Rough figures, taken from calculations and perturbed at random

At the approximate HSE06 level, substitutional Ca on the Hf sublattice paired with Sc at a Hf site in monoclinic HfO2 (remark: the host may rearrange around Ca_Hf–Sc_Hf(0); the host may rearrange around Ca_Hf(0)) shows a binding energy (positive if they attract) (Ca_Hf(0) + Sc_Hf(0) → Ca_Hf–Sc_Hf(0)) of 0.43 eV. According to approximate r2SCAN, interstitial Co with charge 0 in SiC [P63mc] (4H, unpaired electrons: 1) has a migration barrier (within the (0 0 1) plane) of 2.01 eV. At the approximate HSE06 level, nitrogen on the silicon site next to the silicon vacancy in diamond cubic Si [Fd-3m] shows a binding energy (positive if they attract) (between neutral defects) of 2.68 eV. According to approximate HSE06, the first-neighbour pair formed by substitutional Li on the Ga site and a vacancy on the N sublattice in wurtzite GaN has a +1/-1 level relative to the VBM of 1.82 eV. According to approximate r2SCAN, C(i) [+4] in Hf0.5Zr0.5O2 in hafnia's polar orthorhombic form, with Hf and Zr in alternate (001) planes has a diffusion barrier (along [1 0 0]) of 0.97 eV.